Output of a DFT surrogate

With ML-r²SCAN, against HSE06's band edges, we obtain for Li on Be's site in HgBeSe2 (I-42d) a depth of the defect's deepest level from the nearer band edge of 0.25 eV.
Calculations on AsHoS₆Sc₂ (P1̄) with ML-r²SCAN+SOC yield a linear spin-splitting coefficient for holes of 0.000 eV Å.